Predictions of a model fitted to DFT for real and hypothetical materials (not simulated directly)

We ran ML-r2SCAN+U on NaNiCoF6 [P6/mcc] and found that its m*h,∥c is 30 m₀. When VMo4O5 [R-3m] is calculated with ML-r2SCAN meta-GGA, the magnetic moment per atom is 0.001 μB per atom. When Cu2Al2Si [R-3m] is calculated with ML-r2SCAN meta-GGA, the square root of the mean-square Fermi velocity is 10.7 ×10⁵ m/s. We ran ML-r2SCAN meta-GGA on HoSeF [P-6m2] (temperature: 300 K) and found that its specific-heat-weighted anharmonic phonon linewidth in percent of frequency is 1.50.